Estimated by a model fitted to DFT

monoclinic hafnium(IV) oxide in P2₁/c, no. 14, diffusion of the Fe_Hf-V_Hf complex, monoclinic, q=-5 by surrogate r²SCAN → migration barrier 2.51 eV